Output of a DFT surrogate for possibly hypothetical materials (not first-principles results):

Within ML-r2SCAN+rVV10, the SrTiO3 (110) [Pm-3m]/Ca2ZnN2 (001) [I4/mmm] interface (remark: this method failed a lab check) is found to have a work of separation of 0.8 J/m².

the W (100) [Pm-3n]/K2PtCl4 (001) [P4/mmm] interface, fit 2 was studied in ML-r2SCAN+rVV10 (remark: this method failed a lab check), where its work of separation equals 1.0 J/m².

P21/m MoTe2(001) on Pnma GdAlO3(001) was studied in ML-r2SCAN+rVV10 (remark: this method failed a lab check), where its work of separation equals 0.4 J/m².

Pm-3m RuAl(110) on P-3m1 CaMg2As2(0001), fit 2 was studied in ML-r2SCAN+rVV10 (remark: this method failed a lab check), where its work of separation equals 1.7 J/m².

Within ML-r2SCAN+rVV10, the Pt (100) [Fm-3m]/RuTe2 (110) [Pa-3] interface, fit 2 (remark: this method failed a lab check) is found to have a work of separation of 2.8 J/m².

the Li (100) [Im-3m]/SnO2 (101) [P4_2/mnm] interface, fit 2 was studied in ML-r2SCAN+rVV10 (remark: this method failed a lab check), where its work of separation equals 3.6 J/m².

Within ML-r2SCAN+rVV10, the Cs2Se3 (010) [Cmc2_1]/BaI2 (101) [Pnma] interface (remark: this method failed a lab check) is found to have a work of separation of 0.3 J/m².

the Ag3Sn (001) [Pmmn]/Ga4GeO8 (001) [C2/m] interface was studied in ML-r2SCAN+rVV10 (remark: this method failed a lab check), where its work of separation equals 0.9 J/m².

the SrZrO3 (010) [Pnma]/Sb2Te2Se (0001) [R-3m] interface was studied in ML-r2SCAN+rVV10 (remark: this method failed a lab check), where its work of separation equals 0.4 J/m².

P63/mmc RhTe(10-11) on R-3m Sb2Te3(0001) was studied in ML-r2SCAN+rVV10 (remark: this method failed a lab check), where its work of separation equals 0.6 J/m².

P-3m1 Mg3Nb6O11(11-20) on P-3m1 Pd3P2S8(0001) was studied in ML-r2SCAN+rVV10 (remark: this method failed a lab check), where its work of separation equals 1.1 J/m².

Cmcm BaPdS2(110) on Cm ScGa3N4(010) [wurtzite (11-20)] was studied in ML-r2SCAN+rVV10 (remark: this method failed a lab check), where its work of separation equals 0.7 J/m².